Predictions of a model fitted to DFT for materials that may not exist.

crystal & functional & remark & formation energy [eV/atom] \\
\hline
Si$_{0.68}$La$_{0.18}$Sc$_{0.14}$O$_{1.18}$N$_{0.44}$ glass & ML-DFT-r2SCAN & a learned potential made the glass & -2.62 \\